Estimates, from a fitted model

# ML-estimated band gap [electron volts]; ML-estimated atomic volume [Å³ per atom]; ML-estimated melting point [K]; ML-estimated highest phonon frequency [cm⁻¹]; ML-estimated optical dielectric constant
MoS<sub>0.95</sub>Se<sub>1.05</sub> is 1.66 18.85 1490 441 13
B<sub>0.7</sub>Lu<sub>0.3</sub>PS<sub>4</sub> is 3.02 23.1 924 833 4.6
CdTe<sub>0.04</sub>Se<sub>0.96</sub> is 1.68 28.2 1458 189 6.2
K<sub>2</sub>GeSe<sub>3</sub> is 2.28 31.4 854 313 4.2
Na9Cd3HgBi3Se13 is 1.51 26.0 984 219 6.9
K2AgBiBr4.05I1.95 is 2.18 36.0 741 183 4.7
Y<sub>4</sub>GaBiS<sub>9</sub> is 1.99 22.2 1539 389 7.0
K<sub>1.5</sub>Rb<sub>0.5</sub>Zn<sub>3</sub>S<sub>4</sub> is 3.58 23.4 1307 370 4.2
Sm<sub>4</sub>S<sub>3</sub>O<sub>4</sub> is 2.61 17.92 1879 513 5.8
Hg<sub>0.9</sub>Zn<sub>0.1</sub>PSe<sub>3</sub> is 1.90 25.8 735 480 8
Sr<sub>2</sub>ZnO<sub>2</sub>Cu<sub>2</sub>Se<sub>1.2</sub>Nb<sub>0.8</sub> is 1.46 16.50 1536 508 7.7
Rb3Sm(PS4)2 is 3.07 27.9 1091 599 4.1
Mn2P3I is 0.96 19.23 1158 449 11
KNdO<sub>2</sub> is 5.07 17.65 2120 429 3.5
Hf<sub>3</sub>As<sub>2</sub>O<sub>9</sub> is 4.13 12.87 1783 874 4.3
VMgAs<sub>0.25</sub>Sb<sub>0.75</sub> is 0.43 19.47 1465 332 13